Properties predicted by machine learning for possibly hypothetical materials:

compound & space group & functional & remark & result \\
\hline
amorphous Sb25S59Se16 & - & ML-r²SCAN+D3 & a learned potential made the glass & predicted gap without tail states 1.29 eV \\
Mo2As3 & C2/m, monoclinic & ML-DFT-r2SCAN & - & bulk modulus 136 GPa \\